Machine-learning estimates, not calculations

| Crystal | System | Method | Remark | Result |
|---|---|---|---|---|
| wurtzite ZnO | F-on-O substitution immediately neighbouring C occupying one O site | estimated HSE06 | shallow levels aren't counted | transition level above valence band (+5/+3) 0.01 eV |
| diamond-cubic Ge | complex formed by interstitial vanadium and a substitutional Bi atom | ML-predicted DFT-HSE06 | - | binding energy Eb (positive = bound) for neutral pair from neutral constituents 0.39 eV |